Calculated results with some random noise added

Crystal; Symmetry; System; Method; Remark; Result
wurtzite GaN; -; nearest-neighbor pair of S replacing a N atom and Mn in place of one Ga atom; approximate HSE06; -; binding energy (positive if they attract) (Mn_Ga(0) + S_N(+1) → Mn_Ga–S_N(+1)) -0.11 eV
polar orthorhombic HfO2; -; carbon on the oxygen site next to lanthanum in place of one hafnium atom; approximate HSE06; -; pair binding energy for a Fermi level at mid-gap 0.95 eV
bulk 2H-MoS2; -; vacancy on the Mo sublattice immediately neighbouring the Ti_Mo substitutional defect; approximate HSE06; -; thermodynamic 0/-1 level above the valence band 0.21 eV
ZrSiO4; I41/amd; W interstitial carrying total charge +6, zircon-type; approximate r2SCAN; -; hopping barrier for long-range diffusion (along [0 0 1]) 1.64 eV
HfZrO4; Pc; tungsten replacing a hafnium atom beside carbon replacing an oxygen atom, an ordered alloy; approximate HSE06; "the host may rearrange around C_O–W_Hf(+8); C_O–W_Hf(+8) may not be converged; the host may rearrange around C_O(+6); C_O(+6) may not be converged"; pair binding energy (C_O(+6) + W_Hf(+2) → C_O–W_Hf(+8)) -1.23 eV
cubic BN; -; complex of C substituting for N and the O_N substitutional defect at nearest-neighbour separation; approximate HSE06; at or just beyond a band edge in HSE06; transition level for 0/-2 relative to the VBM 5.87 eV
4H-SiC; P63mc; nearest-neighbor pair of a F atom at an interstitial site and F replacing a C atom; approximate HSE06; -; +2/+1 ionization level above the VBM 2.19 eV
corundum (Al2O3); -; Ge occupying one Al site as a nearest neighbour of C at a site normally held by O; approximate HSE06; "C_O–Ge_Al(+5) may not be converged; C_O–Ge_Al(+4) may not be converged; the host may rearrange around C_O–Ge_Al(+4)"; transition level below conduction band (+5/+4) 7.48 eV
silicon; -; complex of the As-on-Si substitution and a single F interstitial at nearest-neighbour separation; approximate HSE06; -; binding energy (positive if they attract) (As_Si(+1) + F_i(+1) → As_Si–F_i(+2)) 0.01 eV